Learned estimates of DFT results for possibly hypothetical materials (not first-principles results):

Al6 Ca2 O11 (Pnnm)
functional: ML-r2SCAN
predicted band gap: 5.2 eV

Ge1 Ir1 Sn1 (R-3m)
functional: ML-r2SCAN
predicted band gap: 0.0 eV

Ag2 Ge1 Te3 (P21/c)
functional: ML-TASK
predicted band gap: 0.8 eV

Al8 Sc1 (I4/mmm)
functional: ML-r2SCAN
predicted band gap: 0.0 eV

Ir1 Pd1 Rh1 S4 (Imma)
functional: ML-r2SCAN
predicted band gap: 0.0 eV

Ga3 Ge4 O2 Ru1 Ti2 Zr1 (P21/m)
functional: ML-r2SCAN
predicted band gap: 0.0 eV

Nb1 O4 Zr2 (I-42m)
functional: ML-r2SCAN
predicted band gap: 0.0 eV

Co1 Fe2 Ir12 Si3 (P-4)
functional: ML-PBEsol
predicted band gap: 0.0 eV